Task: estimate the ML-r²SCAN+rVV10 shifted to the HSE06 gap result for tetragonal CsLiS (space group No. 129).
Answer: birefringence at long wavelengths 0.0212

Task: estimate the ML-r²SCAN shifted to the HSE06 gap result for monoclinic ordered Na1.5Li0.5ZrS3 (space group No. 12).
Answer: birefringence at long wavelengths 0.196

Task: estimate the ML-r²SCAN+U shifted to the HSE06 gap result for rhombohedral FrNiAsO4 (space group No. 148).
Answer: birefringence at long wavelengths 0.0147

Task: estimate the ML-r²SCAN shifted to the HSE06 gap result for monoclinic ordered AcIn0.5Al0.5O3 (space group No. 14).
Answer: birefringence at long wavelengths 0.0127

Q: What does ML-r²SCAN+rVV10 shifted to the HSE06 gap give for MgReTcO8 (space group Cm)?
A: The birefringence at long wavelengths is 0.0236.

Task: estimate the ML-r²SCAN+U shifted to the HSE06 gap result for monoclinic Ca2HfMoO6 (space group No. 12).
Answer: birefringence at long wavelengths 0.071

Task: estimate the ML-r²SCAN+rVV10 shifted to the HSE06 gap result for triclinic C14H13AgF6N5V (space group No. 2).
Answer: birefringence at long wavelengths 0.32

Task: estimate the ML-r²SCAN shifted to the HSE06 gap result for orthorhombic Al8Si8Ge7As8 (space group No. 29).
Answer: birefringence at long wavelengths 0.039

Task: estimate the ML-r²SCAN+rVV10 shifted to the HSE06 gap result for monoclinic C9H16Br2O7Te (space group No. 4).
Answer: birefringence at long wavelengths 0.084

Q: What does ML-r²SCAN shifted to the HSE06 gap give for monoclinic BaAcReN4 (space group No. 11)?
A: The birefringence at long wavelengths is 0.097.

Task: estimate the ML-r²SCAN+rVV10 shifted to the HSE06 gap result for monoclinic C11H15N3O6Pb (space group No. 4).
Answer: birefringence at long wavelengths 0.130

Q: What does ML-r²SCAN+rVV10 shifted to the HSE06 gap give for orthorhombic C2H3Cl3GaO (space group No. 62)?
A: The birefringence at long wavelengths is 0.045.

Q: What does ML-r²SCAN+rVV10 shifted to the HSE06 gap give for orthorhombic Cd3Cu6Si5Se11S3 (space group No. 31)?
A: The birefringence at long wavelengths is 0.072.

Q: What does ML-r²SCAN+rVV10 shifted to the HSE06 gap give for orthorhombic Rb2KGaAs2 (space group No. 72)?
A: The birefringence at long wavelengths is 0.149.

Task: estimate the ML-r²SCAN+rVV10 shifted to the HSE06 gap result for RbTlH2Cl4 (space group I222).
Answer: birefringence at long wavelengths 0.102

Q: What does ML-r²SCAN+rVV10 shifted to the HSE06 gap give for BiScTe3 (space group R3m)?
A: The birefringence at long wavelengths is 0.152.

Q: What does ML-r²SCAN+rVV10 shifted to the HSE06 gap give for triclinic C16H20CuN4O6 (space group No. 2)?
A: The birefringence at long wavelengths is 0.28.

Task: estimate the ML-r²SCAN+rVV10 shifted to the HSE06 gap result for ErH2(BH4) (space group Ibam).
Answer: birefringence at long wavelengths 0.137

Q: What does ML-r²SCAN shifted to the HSE06 gap give for monoclinic CaSn(VO4)2 (space group No. 12)?
A: The birefringence at long wavelengths is 0.087.

Q: What does ML-r²SCAN shifted to the HSE06 gap give for orthorhombic SrCa2CdF8 (space group No. 47)?
A: The birefringence at long wavelengths is 0.0016.

Q: What does ML-r²SCAN shifted to the HSE06 gap give for triclinic MnCuH2S2O9 (space group No. 2)?
A: The birefringence at long wavelengths is 0.099.

Task: estimate the ML-r²SCAN+rVV10 shifted to the HSE06 gap result for monoclinic LaYGa2Se4 (space group No. 10).
Answer: birefringence at long wavelengths 0.097

Task: estimate the ML-r²SCAN+rVV10 shifted to the HSE06 gap result for triclinic C15H12INTe2S (space group No. 2).
Answer: birefringence at long wavelengths 0.55

Task: estimate the ML-r²SCAN+rVV10 shifted to the HSE06 gap result for triclinic O19I18B2 (space group No. 2).
Answer: birefringence at long wavelengths 0.35

Q: What does ML-r²SCAN+U shifted to the HSE06 gap give for orthorhombic Cd(VO)2(PO4)2 (space group No. 43)?
A: The birefringence at long wavelengths is 0.160.

Q: What does ML-r²SCAN shifted to the HSE06 gap give for monoclinic Y4N2SeS2 (space group No. 12)?
A: The birefringence at long wavelengths is 0.066.

Q: What does ML-r²SCAN+rVV10 shifted to the HSE06 gap give for monoclinic Rb2Sr2O3 (space group No. 12)?
A: The birefringence at long wavelengths is 0.049.

Task: estimate the ML-r²SCAN shifted to the HSE06 gap result for monoclinic AuPdF7 (space group No. 14).
Answer: birefringence at long wavelengths 0.200

Task: estimate the ML-r²SCAN+rVV10 shifted to the HSE06 gap result for orthorhombic AgTaO(SeO3)2 (space group No. 41).
Answer: birefringence at long wavelengths 0.133

Task: estimate the ML-r²SCAN+rVV10 shifted to the HSE06 gap result for tetragonal Bi2OS2 (space group No. 129).
Answer: birefringence at long wavelengths 0.94

Task: estimate the ML-r²SCAN shifted to the HSE06 gap result for Y5TlGeS10 (space group P21).
Answer: birefringence at long wavelengths 0.0246

Task: estimate the ML-r²SCAN+rVV10 shifted to the HSE06 gap result for RbBiBe2Cl8 (space group R-3).
Answer: birefringence at long wavelengths 0.0125